Estimates, from a fitted model

For each compound: ML-estimated band gap [electronvolts]; ML-estimated room-temperature thermal conductivity [W/m·K]; ML-estimated Debye θ [K]
K2Pd0.99Pt0.01Br4 1.74 1.0 150
LuBi2Cl0.7I0.3O4 2.35 1.4 270
Ga6Sr5O14 (P21/c) 4.60 3.5 380
Fe1.98Cu0.02O3 2.19 11 580
P5Te7Br 1.12 1.1 180
ScCa2Rb4SbO8 4.28 1.5 400
Cd0.1Cu0.9Cl 2.75 0.58 190
Yb4Ge2S3O7 2.89 3.3 360
GaInLi2S4 3.62 4.8 320
MnCs2O2 2.61 1.1 180
Rb1.2K0.8PdC2 2.72 2.5 210
PbOs3O8 0.34 6.9 350
TaTeI3 0.80 0.76 120
MoNa2S2O10 3.21 2.3 330
ZnCu3Se2Cl4 2.32 1.1 200
OS 3.51 4.3 210
Sr3Bi3.2Tl0.8S9 1.17 0.61 220
Bi0.95Tb0.05I3 1.80 0.41 110
SnBaN2 (Cmce) 1.75 6.1 310
BaSiAg2O4 (I222) 2.66 1.2 270
MgH6MoO7 4.43 1.7 380
La1.15Y0.85Zr2O7 (Fd-3m) 4.94 1.6 530
AgIn0.9Sc0.1Te2 1.05 0.9 160
LiK2As3Se6 (C2/c) 1.72 0.9 170
Ag11Si19 0.90 12 340
SbMn0.8Co0.2VO5 2.00 2.5 400
Cs2Sn0.98Ga0.02I5.97 1.24 0.43 98
Ba0.97Sr0.03MgZnN2 2.07 2.3 370
Nd3Te(ClO2)3 3.64 1.5 330
SnMnY2Se5 1.17 1.1 220
Sn6SrP8 0.78 2.6 290
TbBiMo2O9 (Pnma) 2.86 1.4 310